Estimated by a model fitted to DFT

Task: estimate the estimated r²SCAN+rVV10 result for R-3m KPrTe2(0001) on R3m InSe(0001).
Answer: work of separation 0.23 J/m²

Task: estimate the estimated r²SCAN+rVV10 result for P-6m2 MoC(10-11) on Pm-3m NdCd(100).
Answer: work of separation 3.38 J/m²

Task: estimate the estimated r²SCAN+rVV10 result for Pnma Ni2Ge(001) on P3121 AlPO4(10-10) (remark: this method failed a lab check: work of separation).
Answer: work of separation 0.77 J/m²

Q: What does estimated r²SCAN+rVV10 give for a film of ScRh₃(110) [Pm3̄m] on BeTe(100) [F4̄3m] (remark: this method failed a lab check: work of separation)?
A: The work of separation is 2.77 J/m².